{"formula": "NiCa3Sr12Ba4O20", "sg": "C2/m", "case": "point defect V_O", "xc": "ML-r2SCAN with HSE06 band edges", "remark": "further charges may be stable", "transition level above valence band (+1/0) [eV]": 3.2}
{"formula": "HgCd2Se2S", "sg": "Cmc21", "case": "V on Cd's site", "xc": "ML-r2SCAN+rVV10 with HSE06 band edges", "remark": "further charges may be stable", "transition level above valence band (+1/0) [eV]": 1.2}
{"formula": "Cr4AlLiS8", "sg": "F-43m", "case": "point defect Al_Li", "xc": "ML-HSE", "remark": "further charges may be stable", "transition level above valence band (+1/0) [eV]": 2.1}
{"formula": "W2La2O9", "sg": "P-1", "case": "point defect H_i", "xc": "ML-HSE", "remark": "further charges may be stable", "transition level above valence band (+1/0) [eV]": 3.7}